Predictions of a model fitted to DFT (not simulated directly):

* CsSnTeSe3S7 in P-1: ML-r²SCAN+rVV10 isotope-pure κ<sub>ph</sub> at T = 300 K, averaged over directions (BTE, r2SCAN) 0.59 W/(m·K)
* beryllium hafnium nitride BeHfN<sub>2</sub> in Pna2<sub>1</sub>, #33: ML-r²SCAN+rVV10 isotope-pure κ<sub>ph</sub> at T = 300 K, averaged over directions (BTE, r2SCAN) 11.4 W/(m·K)
* B<sub>3</sub>Ca<sub>4</sub>KN<sub>6</sub> in Im-3m, #229, temperature: 300 K: ML-r²SCAN isotopically pure κ<sub>ph</sub> 4.4 W/(m·K)
* InSbSe in Pm, #6, temperature: 300 K: ML-r²SCAN+rVV10 isotopically pure κ<sub>ph</sub> 3.4 W/(m·K)